Learned estimates of DFT results

[ML-r2SCAN meta-GGA] ZnMoTa2 (No. 123): unscreened plasma frequency = 3.52 eV
[ML-r2SCAN and HSE06] Os4CoMg3F24 (No. 187): high-frequency relative permittivity = 2.47
[ML-r2SCAN+rVV10 with HSE06 band edges] strontium(111) on a zircon-structured hafnium silicate (101) substrate: φ_Bn = 2.13 eV
[ML-r2SCAN+rVV10] palladium diselenide (001)/Rb2Se3(010) interface (remark: this method failed a lab check): work of interfacial separation = 0.40 J m⁻²
[an ML model of a dielectric-dependent hybrid + spin-orbit coupling] interface of BaxCa1−xTiO3 (x = 0.5) with KTaxNb1−xO3 (x = 0.5) on SrTiO3(001) (remark: this method failed a lab check): conduction band lineup (second layer measured from the first layer) = -0.38 eV
[ML-r2SCAN+rVV10] La6Tl2Te9 (No. 189): bulk modulus K = 35.8 GPa
[ML-r2SCAN+rVV10 with HSE06 band edges] Cu3Au(111) on a gallium oxide (0001) (corundum type) substrate: φ_Bn = 1.96 eV
[ML-r2SCAN with HSE06 band edges] NbScO4 (No. 13), substitutional nitrogen on the oxygen site (N(O)) (remark: further charges may be stable): charge-state transition level (-/0) referenced to the VBM = 2.05 eV
[ML-r2SCAN+rVV10] 1L zirconium nitride chloride/palladium ditelluride interface: ideal work of separation (unrelaxed) = 0.20 J m⁻²
[ML-r2SCAN+rVV10] amorphous Sn79In11Y10 oxide (remark: a learned potential made the glass): volumetric mass density = 6.50 g/cc
[ML-r2SCAN+rVV10] GaLiBr4 (No. 14): enthalpy of formation = -1.23 eV/atom
[ML-r2SCAN and r2SCAN+rVV10] CaAs4P3 (No. 143): high-frequency relative permittivity = 10.5